Formula & Space group & Case & Method & Remark & Result \\
\hline
Zn(0001)/corundum-type In$_{2}$O$_{3}$(0001) interface & - & - & ML-r2SCAN+rVV10 & this method failed a lab check & work of separation 1.13 J/m² \\
Li$_{4}$Sr$_{4}$Sb$_{3}$As & Pm, #6 & - & ML-HSE & - & estimated band gap 1.40 eV \\
GaN/In0.125Al0.375Ga0.5N on ZnO(10−10) & - & - & ML-HSE06+SOC & this method failed a lab check & electron barrier from the first layer into the second 0.06 eV \\
LuVO4 & I41/a & V vacancy & ML-r2SCAN with HSE06 band edges & further charges may be stable & transition level above valence band (+1/0) 2.08 eV \\